Task: estimate the ML-DFT-r2SCAN result for Sr14Nb2Al7Ge8 (space group Amm2).
Answer: reflectivity for light of wavelength 650 nm 45 %

Task: estimate the ML-DFT-r2SCAN result for Sc6TaIn5 (space group Pmm2, #25).
Answer: reflectivity for light of wavelength 650 nm 53 %